Machine-learning estimates, not calculations

We ran ML-predicted r²SCAN+rVV10 on a film of P-3m1 SiTe2 (10-10) on P63/mmc Lu (10-11) and found that its work of separation is 2.78 J/m².
We ran ML-predicted r²SCAN+rVV10 on a film of P63/mmc AuSn (10-11) on Cmce KO (010) (remark: this method failed a lab check: work of separation) and found that its work of separation is 0.62 J/m².